Learned estimates of DFT results for real and hypothetical materials (not simulated directly).

Y2CoPt3Sn2 [P3m1] was studied in ML-r2SCAN, where its plasma frequency equals 3.56 eV.
Within ML-r2SCAN, Mo2Be3Si [P4332] is found to have a plasma frequency of 3.58 eV.
YbV2Ga4 [I4/mmm] was studied in ML-r2SCAN, where its plasma frequency equals 2.09 eV.
Within ML-r2SCAN, Zn2Ni14GeSb2S [I4/mmm] is found to have a plasma frequency of 2.88 eV.
ScTa4B6 [Cmmm] was studied in ML-r2SCAN, where its plasma frequency equals 3.88 eV.
Within ML-r2SCAN, Pd3PtSi2 [P-4m2] is found to have a plasma frequency of 5.02 eV.
ordered LuMg0.5Zn0.5MnRh [P3m1] was studied in ML-r2SCAN, where its plasma frequency equals 2.71 eV.
BaZn11Al [C2/m] was studied in ML-r2SCAN, where its plasma frequency equals 5.27 eV.